Predictions of a model fitted to DFT for known or invented materials (not simulated directly):

Calculations on Cs-site Sr in Cs2O (R-3m) with ML-DD-RSH-CAM (remark: further charges may be stable) yield a (+/0) CTL above the VBM of 3.44 eV. Calculations on O vacancy in K2GeO3 (Cmcm) with ML-r2SCAN with HSE06 band edges (remark: further charges may be stable) yield a (+/0) CTL above the VBM of 2.23 eV. Calculations on Cl on O's site in MgScAl3O7 (I-42d) with ML-HSE06 (remark: further charges may be stable) yield a (+/0) CTL above the VBM of 5.47 eV. Calculations on S-site Cl in MgZn3S4 (P-3) with ML-HSE06 (remark: further charges may be stable) yield a (+/0) CTL above the VBM of 3.47 eV. With ML-r2SCAN with HSE06 band edges, we obtain for S-site F in FePS (P2_1/c) (remark: further charges may be stable) a (+/0) CTL above the VBM of 0.52 eV. Calculations on Sm on Cd's site in Cd2Ge2As3P (C2) with ML-r2SCAN+rVV10 with HSE06 band edges (remark: further charges may be stable; 4f levels left out) yield a (+/0) CTL above the VBM of 0.79 eV. Calculations on F-site S in LiAgF4 (Pbcm) with ML-r2SCAN with HSE06 band edges (remark: further charges may be stable) yield a (+/0) CTL above the VBM of 2.05 eV. Calculations on W on Ta's site in Ta2Pd3Se8 (Pbam) with ML-r2SCAN with HSE06 band edges (remark: further charges may be stable) yield a (+/0) CTL above the VBM of 0.98 eV. Calculations on Ca-site Al in Ca2SiO4 (Pnma) with ML-r2SCAN with HSE06 band edges (remark: further charges may be stable) yield a (+/0) CTL above the VBM of 5.52 eV. With ML-HSE06, we obtain for an O vacancy defect in C17H20N2O (P1) (remark: further charges may be stable) a (+/0) CTL above the VBM of 1.15 eV. Calculations on C-site N in Al2CS (P-4m2) with ML-r2SCAN with HSE06 band edges (remark: further charges may be stable) yield a (+/0) CTL above the VBM of 1.09 eV. Calculations on O-site N in Hf3SnO8 (P2) with ML-r2SCAN with HSE06 band edges (remark: further charges may be stable) yield a (+/0) CTL above the VBM of 1.37 eV. With ML-r2SCAN with HSE06 band edges, we obtain for Mg-site Ru in MgGeN2 (I-42d) (remark: further charges may be stable) a (+/0) CTL above the VBM of 2.39 eV. With ML-r2SCAN with HSE06 band edges, we obtain for a Zn-on-Se antisite in Li2ZnGeSe4 (Pc) (remark: further charges may be stable) a (+/0) CTL above the VBM of 1.42 eV. Calculations on P-site O in RuP3 (P-1) with ML-r2SCAN with HSE06 band edges (remark: further charges may be stable) yield a (+/0) CTL above the VBM of 1.23 eV. With ML-r2SCAN with HSE06 band edges, we obtain for the Li interstitial in NaBeAsO4 (I-4) (remark: further charges may be stable) a (+/0) CTL above the VBM of 5.23 eV. Calculations on an O vacancy defect in Ag2BiGaO4 (P-3m1) with ML-DD-RSH-CAM (remark: further charges may be stable) yield a (+/0) CTL above the VBM of 1.42 eV. Calculations on a native Se interstitial in Be2TeSe (P4_12_12) with ML-HSE06 (remark: further charges may be stable) yield a (+/0) CTL above the VBM of 0.35 eV. Calculations on Mg-site Ti in MgCdGe2As4 (I-4) with ML-HSE06 (remark: further charges may be stable) yield a (+/0) CTL above the VBM of 0.68 eV. Calculations on a Se vacancy defect in SrSe3 (P-42_1m) with ML-DD-RSH-CAM (remark: further charges may be stable) yield a (+/0) CTL above the VBM of 0.39 eV. Calculations on N-site Sn in Zr3N4 (I-43d) with ML-r2SCAN with HSE06 band edges (remark: further charges may be stable) yield a (+/0) CTL above the VBM of 1.18 eV. With ML-HSE06, we obtain for Sn on Ga's site in GaAl2N3 (Cm) (remark: further charges may be stable) a (+/0) CTL above the VBM of 4.27 eV. Calculations on Sn vacancy in Ti6Sn7O26 (P21) with ML-HSE06 (remark: further charges may be stable) yield a (+/0) CTL above the VBM of 1.25 eV. With ML-DD-RSH-CAM, we obtain for Se vacancy in Tl3CuIn4Se8 (P21) (remark: further charges may be stable) a (+/0) CTL above the VBM of 0.76 eV.